Estimates from a network trained on simulations for known or invented materials:

ML-r2SCAN run on Ga5 O2 P3 Te1 in Pmm2 finished: highest piezoelectric harvester figure of merit = 1.16 GPa
ML-r2SCAN run on Cr2 Fe1 Hf2 Hg1 Ta2 in P4/mmm finished: ε_2^inter(1.25 eV) = 27.9
ML-r2SCAN + spin-orbit coupling run on O8 Ra1 Se2 Tl2 in R-3m finished: r2SCAN gap with SOC = 4.21 eV
ML-r2SCAN run on Bi1 O4 Pt1 in C2/c finished: phonon band centre = 342 cm^-1